Values estimated by a neural network for known or invented materials:

ML-r²SCAN gives the (101) surface plane of VBiSr4O8 [Cmmm] (from the bulk band edges) an IP of 3.64 eV.
ML-r2SCAN+U predicts that the (010) surface plane of Al2GeO5 [Cc] has an IP of 7.53 eV.
ML-r2SCAN+rVV10 with HSE06 band edges predicts that P6/mmm YSi2(10-11) on P63mc AlN(10-10) (remark: this method failed a lab check) has an electron Schottky barrier of 2.44 eV.
ML-r²SCAN gives the (130) surface plane of PbBi2GaTl2 [Imm2] a surface formation energy of 0.28 J/m².
ML-r²SCAN gives Sc3GeB [Pm-3m] an electron-phonon resistivity at 300 K of 72 μΩ·cm.
ML-r2SCAN with HSE06 band edges gives VIr3 on InAlP2(110) (remark: this method failed a lab check) an electron Schottky barrier of 1.02 eV.
ML-r²SCAN predicts that NbSr2Rb3O6 [C2/m] has a static dielectric constant κ of 17.1.
ML-r²SCAN gives In2SiF6 [P-3m1] a formation energy per atom of -2.79 eV atom⁻¹.
ML-r2SCAN+rVV10 gives amorphous Si56Y19Ca12Na13 oxide (remark: a learned potential made the glass) a material density of 3.08 g/cm³.
ML-HSE gives the (100) surface plane of NpTa2O6 [C2/m] (from the bulk band edges) an IP of 3.91 eV.
ML-r2SCAN with HSE06 band edges predicts that a Se antisite on the Fe site in Ga2FeSeS3 [P1] (optimal growth conditions for forming the defect) (remark: further charges may be stable) has a defect formation energy E^f for a mid-gap Fermi level of 1.68 eV.
ML-r2SCAN+D4 predicts that a neutral O vacancy in ThSe3O8 [P-3m1] (O-rich) has a formation energy of 2.51 eV.